MoC(10-10)/Bi2Te2Se(0001) interface | ML-r²SCAN+rVV10 with HSE06 band edges (remark: this method failed a lab check) | electron barrier: -0.40 eV
Pt(100)/SiO2(001) [P41212] interface | ML-r²SCAN+rVV10 with HSE06 band edges (remark: this method failed a lab check) | electron barrier: 4.17 eV
Ni3Sn4(100)/CsS(101) interface | ML-r²SCAN+rVV10 with HSE06 band edges (remark: this method failed a lab check) | electron barrier: 1.24 eV
Pt2Si(100)/Lu2Si2O7(110) interface, fit 2 | ML-r²SCAN+rVV10 with HSE06 band edges (remark: this method failed a lab check) | electron barrier: 2.82 eV
WC(10-10)/CsO(011) interface | ML-r²SCAN+rVV10 with HSE06 band edges (remark: this method failed a lab check) | electron barrier: 2.38 eV
MoN(11-20)/BaZrO3(100) interface | ML-r²SCAN+rVV10 with HSE06 band edges (remark: this method failed a lab check) | electron barrier: 1.12 eV
CuTe(001)/LuNbO4(010) interface | ML-r²SCAN+rVV10 with HSE06 band edges (remark: this method failed a lab check) | electron barrier: 1.51 eV
Hf3Si2(100)/BaCu2O2(001) interface | ML-r²SCAN+rVV10 with HSE06 band edges (remark: this method failed a lab check) | electron barrier: 0.40 eV